A fitted model's guesses for possibly hypothetical materials (not calculations):

Task: estimate the ML-r2SCAN result for Ba4Au3CuAlSi3 (space group R3).
Answer: G 24.6 GPa

Task: estimate the ML-r2SCAN result for Cr2Zr3C2O3 (space group R-3m).
Answer: G 103 GPa